Fe-B-Si metallic glass (22 at.% B and 16 at.% Si, balance Fe) by ML-r²SCAN (remark: a learned potential made the glass) → formation energy -0.1 eV per atom
amorphous Mo80Te13Ge7 oxide by ML-r2SCAN+rVV10 (remark: a learned potential made the glass) → formation energy -2.1 eV per atom